BaSrMgMoO$_6$ (F$\bar{4}$3m) by ML-r2SCAN → hole eff. mass 2.04 m_e
Ca$_3$Mg$_3$Zn$_4$Ga$_5$ (Cm) by ML-r2SCAN → bulk modulus B$_0$ 55 GPa
W$_3$Al/ZrO$_2$, with 4.5 interfacial O atoms per nm² by ML-r2SCAN (remark: a learned potential made the glass; this method failed a lab check) → effective gate work function φ$_m$,eff 4.05 eV
Hf$_2$MoO$_7$ (Cc), O vacancy defect (Vac$_{O}$) by ML-HSE06 (remark: further charges may be stable) → E(+1/0) - E$_{VBM}$ 3.60 eV